Values estimated by a neural network.

| formula | functional | remark | average bond length [Å] |
|---|---|---|---|
| amorphous Si50Ti28Mg22 oxide | ML-r2SCAN+rVV10 | a learned potential made the glass | 1.811 |
| amorphous Ge16As8Se68Te8 | ML-r2SCAN+rVV10 | a learned potential made the glass | 2.415 |
| amorphous Fe72Cu20Zr8 (at.%) | ML-DFT-r2SCAN | a learned potential made the glass | 2.641 |
| amorphous Co79La12P9 (at.%) | ML-DFT-r2SCAN | a learned potential made the glass | 2.666 |
| amorphous (HfO2)0.606(TeO2)0.255(Bi2O3)0.064(BaO)0.074 | ML-r2SCAN+rVV10 | a learned potential made the glass | 2.174 |
| amorphous Al61La17Co13Ta9 (at.%) | ML-DFT-r2SCAN | a learned potential made the glass | 2.981 |
| amorphous (La2O3)0.417(SiO2)0.425(Ta2O5)0.157 | ML-r2SCAN+rVV10 | a learned potential made the glass | 2.255 |
| amorphous B48Si23K15Al14 oxide | ML-r2SCAN+rVV10 | a learned potential made the glass | 1.914 |
| amorphous In49Sn45Ge6 oxide | ML-r2SCAN+rVV10 | a learned potential made the glass | 2.100 |
| amorphous B46Sb19Ag35 | ML-r2SCAN+rVV10 | a learned potential made the glass | 2.547 |
| amorphous La59Ta32Zr5Te4 oxide | ML-r2SCAN+rVV10 | a learned potential made the glass | 2.325 |
| amorphous (B2O3)0.51(Bi2O3)0.49 | ML-r2SCAN+rVV10 | a learned potential made the glass | 2.010 |
| amorphous Ta39Zr19Fe18B24 (at.%) | ML-DFT-r2SCAN | a learned potential made the glass | 2.761 |
| amorphous Pb59Hf14La14W13 oxide | ML-r2SCAN+rVV10 | a learned potential made the glass | 2.291 |
| amorphous Sn74Si15Zn11 oxide | ML-r2SCAN+rVV10 | a learned potential made the glass | 2.010 |
| amorphous Al98Zr2 oxynitride with 45% N | ML-r2SCAN+rVV10 | a learned potential made the glass | 1.854 |
| amorphous Co93Nb7 (at.%) | ML-DFT-r2SCAN | a learned potential made the glass | 2.538 |
| amorphous Si71Ba20Na9 oxide | ML-r2SCAN+rVV10 | a learned potential made the glass | 2.068 |
| amorphous Ni86Mo14 oxide | ML-r2SCAN+rVV10 | a learned potential made the glass | 2.036 |
| amorphous (HfO2)0.798(Al2O3)0.156(SiO2)0.046 | ML-r2SCAN+rVV10 | a learned potential made the glass | 2.031 |
| amorphous (GeO2)0.73(ZnO)0.27 | ML-r2SCAN+rVV10 | a learned potential made the glass | 1.830 |
| amorphous Si36W21Te43 | ML-r2SCAN+rVV10 | a learned potential made the glass | 2.562 |
| amorphous (Nb2O5)0.432(ZrO2)0.4(P2O5)0.088(Al2O3)0.08 | ML-r2SCAN+rVV10 | a learned potential made the glass | 1.962 |
| amorphous hafnium tantalum potassium oxide (Hf0.6Ta0.27K0.13O1.94) | ML-r2SCAN+rVV10 | a learned potential made the glass | 2.180 |